These calculated values have been blurred a little, so none is exact

approximate HSE06 predicts that aluminum substituting for zirconium complexed with nitrogen substituting for oxygen (Al_Zr–N_O) in monoclinic ZrO₂ (space group P2₁/c) (remark: the host may rearrange around N_O(+3)) has a binding energy E_b for (Al_Zr-N_O)•• from Al_Zr′ + N_O••• (energy cost of separating the pair) of 2.99 eV. approximate HSE06 gives copper substituting for gallium complexed with an arsenic monovacancy (Cu_Ga–V_As) in GaAs (remark: v_As can rearrange into a lower defect) a binding energy E_b for neutral pair from neutral constituents (energy cost of separating the pair) of 1.81 eV.